Predictions of a model fitted to DFT:

Crystal & Space group & Theory & Transverse elastic wave velocity vt [km/s] \\
\hline
CsKCoCl4 & P21/m & ML-r2SCAN+U+rVV10 & 1.52 \\
ZnAlCrO4 & Imma & ML-r2SCAN+U & 4.40 \\
Cs6K2RbSm3F18 & Cc & ML-r2SCAN+rVV10 & 1.71 \\
PdCu4Ni5 & P-3m1 & ML-r²SCAN & 2.76 \\